# Predictions of a model fitted to DFT for known or invented materials

Q: What does ML-r²SCAN and HSE06 give for FeP3N9 [Cc]?
A: The highest electromechanical coupling constant K² (thickness mode) is 0.96 %.

Task: estimate the ML-r²SCAN result for LiGaB₂O₅ [Ima2].
Answer: highest electromechanical coupling constant K² (thickness mode) 2.09 %

Q: What does ML-r²SCAN give for LiPO₂N₂H₄ [P4₃2₁2]?
A: The highest electromechanical coupling constant K² (thickness mode) is 0.00 %.

Task: estimate the ML-r²SCAN and PBEsol+U result for Ba₅In₃Ag₅Sb₂Te₁₀ [R3m].
Answer: highest electromechanical coupling constant K² (thickness mode) 0.57 %

Task: estimate the ML-r²SCAN+U+rVV10 and HSE06 result for TaVB₂Se₂S₄ [Cm].
Answer: highest electromechanical coupling constant K² (thickness mode) 0.74 %

Q: What does ML-r²SCAN+U and HSE06 give for SrMnCoO6 [P312]?
A: The highest electromechanical coupling constant K² (thickness mode) is 0.17 %.

Task: estimate the ML-r²SCAN+rVV10 and r²SCAN result for LiCdPSe₄ [I4̄].
Answer: highest electromechanical coupling constant K² (thickness mode) 0.65 %

Q: What does ML-r²SCAN give for GaAlSiO₄ [R3c]?
A: The highest electromechanical coupling constant K² (thickness mode) is 4.28 %.

Task: estimate the ML-r²SCAN and HSE06 result for Sr₃Y₄O₉ [R3].
Answer: highest electromechanical coupling constant K² (thickness mode) 1.29 %

Q: What does ML-r²SCAN give for La₂Ag₂O₂TeSe [P4mm]?
A: The highest electromechanical coupling constant K² (thickness mode) is 0.21 %.

Task: estimate the ML-r²SCAN+rVV10 and r²SCAN result for Sr4PbS5 [I4].
Answer: highest electromechanical coupling constant K² (thickness mode) 0.34 %

Task: estimate the ML-r²SCAN result for ordered Zn₀.₂₅Mg₀.₇₅Se [P4̄3m].
Answer: highest electromechanical coupling constant K² (thickness mode) 0.87 %

Task: estimate the ML-r²SCAN+rVV10 and r²SCAN result for ordered SrAgAs₀.₅P₀.₅ [P6̄m2].
Answer: highest electromechanical coupling constant K² (thickness mode) 0.09 %

Q: What does ML-r²SCAN and HSE06 give for AuSc₂O₄ [P1]?
A: The highest electromechanical coupling constant K² (thickness mode) is 3.80 %.

Task: estimate the ML-r²SCAN result for HgMg3Se4 [P-43m].
Answer: highest electromechanical coupling constant K² (thickness mode) 1.37 %

Task: estimate the ML-r²SCAN result for AgBaAsO₄ [I4̄].
Answer: highest electromechanical coupling constant K² (thickness mode) 1.08 %

Task: estimate the ML-r²SCAN result for K₈YAl₇Se₂O₂₂ [C2].
Answer: highest electromechanical coupling constant K² (thickness mode) 1.01 %

Task: estimate the ML-r²SCAN+rVV10 and r²SCAN result for Ca₂Mg₃CdNiS₇ [R3m].
Answer: highest electromechanical coupling constant K² (thickness mode) 2.17 %

Q: What does ML-r²SCAN give for Sr2CdHfS5 [Cmc21]?
A: The highest electromechanical coupling constant K² (thickness mode) is 7.09 %.

Task: estimate the ML-r²SCAN result for ZnFeS₂ [Pmn2₁].
Answer: highest electromechanical coupling constant K² (thickness mode) 0.13 %

Task: estimate the ML-r²SCAN+rVV10 and r²SCAN result for Al₂SeS₂ [I4₁md].
Answer: highest electromechanical coupling constant K² (thickness mode) 0.71 %

Task: estimate the ML-r²SCAN+U and HSE06 result for Mg₂TaSbO₆ [P1].
Answer: highest electromechanical coupling constant K² (thickness mode) 5.71 %

Task: estimate the ML-r²SCAN result for GaLu₂(NbO₄)₃ [C2].
Answer: highest electromechanical coupling constant K² (thickness mode) 1.94 %

Q: What does ML-r²SCAN give for Cd₂TiO₄ [P4₃22]?
A: The highest electromechanical coupling constant K² (thickness mode) is 0.02 %.

Q: What does ML-r²SCAN+U and HSE06 give for Be3Mn4Ge3O12W [P-43n]?
A: The highest electromechanical coupling constant K² (thickness mode) is 0.30 %.

Q: What does ML-r²SCAN give for Y₃Ga₃Sb₄ [I4̄3d]?
A: The highest electromechanical coupling constant K² (thickness mode) is 1.67 %.

Q: What does ML-r²SCAN+U and HSE06 give for Tm3GaW4O16 [C2221]?
A: The highest electromechanical coupling constant K² (thickness mode) is 0.12 %.

Q: What does ML-r²SCAN give for Y₃WO₆(BO₃) [P6₃]?
A: The highest electromechanical coupling constant K² (thickness mode) is 2.28 %.

Q: What does ML-r²SCAN+rVV10 and r²SCAN give for ZnAlSbTe [R3m]?
A: The highest electromechanical coupling constant K² (thickness mode) is 0.14 %.

Task: estimate the ML-r²SCAN and PBEsol+U result for Pr₂SnSi₂S₈ [Cc].
Answer: highest electromechanical coupling constant K² (thickness mode) 7.49 %

Q: What does ML-r²SCAN+U and HSE06 give for MgBeTi2V2O8 [C2221]?
A: The highest electromechanical coupling constant K² (thickness mode) is 0.05 %.

Task: estimate the ML-r²SCAN+rVV10 and r²SCAN result for AgMg₂InSe₄ [I4̄2m].
Answer: highest electromechanical coupling constant K² (thickness mode) 1.13 %